Machine-learning estimates for possibly hypothetical materials.

Ag2Au4CaPd5 in Cmmm, no. 65; ML-r2SCAN meta-GGA; predicted band gap 0.00 eV
Cr2AlC(0001) (P6_3/mmc) on Mg4Ta2O9(0001) (P-3c1); ML-r2SCAN+rVV10 with HSE06 band edges (remark: this method failed a lab check); n-type Schottky barrier height 1.67 eV
PdIn on Si(110), with segregated N; ML-r2SCAN meta-GGA; interfacial energy per unit area (γ_int) 0.41 J/m^2
Ir(001)/B-terminated NbB2(0001) stack; ML-r2SCAN+rVV10 (remark: this method failed a lab check); W_sep 5.23 J/m^2